Machine-learning estimates for real and hypothetical materials (not simulated directly).

MgTe/Zn₀.₁₈₇₅Cd₀.₈₁₂₅Se₀.₂₅Te₀.₇₅ heterostructure on a (110) CdTe substrate by ML-HSE06 with spin–orbit coupling (remark: this method failed a lab check) -> valence band lineup (MgTe measured from Zn₀.₁₈₇₅Cd₀.₈₁₂₅Se₀.₂₅Te₀.₇₅) -0.6 eV
monolayer SnS₂ supported on VTe₂ by ML-r²SCAN+rVV10 -> unrelaxed W_sep 0.3 J/m²
CuCe(GeO₄)₂·H₂O (space group P3₂) by ML-r²SCAN+U -> estimated band gap 0.8 eV
monolayer GeS supported on Sb(01-12) by ML-r²SCAN+rVV10 with HSE06 band edges (remark: this method failed a lab check) -> electron injection barrier 1.1 eV